ML estimates for materials that may not exist (not first-principles results):

Calculations on Bi2MnF12 (P-1) with ML-r2SCAN and r2SCAN+rVV10 yield an electronic dielectric constant of 2.97.

With ML-r2SCANh, we obtain for Sr2Al2O5 (Ima2) an electronic dielectric constant of 3.17.

With ML-HSE06, we obtain for As2NbO7F (Cmmm) an electronic dielectric constant of 4.18.

With ML-r2SCAN, we obtain for Ta3Tl9B3AsSe14 (P21) an electronic contribution to the dielectric constant from r2SCAN of 7.54.

Calculations on GaCsP2 (P-42_1m) with ML-r2SCAN yield an electronic contribution to the dielectric constant from r2SCAN of 6.83.

With ML-r2SCAN, we obtain for Ga4Zr2Mg3LiN9 (P-1) an electronic contribution to the dielectric constant from r2SCAN of 6.00.

Calculations on HgMgNa8Sb2Se3 (P-1) with ML-r2SCAN yield an electronic dielectric constant of 6.19.

With ML-HSE06, we obtain for MnAl3Sb3WO16 (Fdd2) an electronic dielectric constant of 4.11.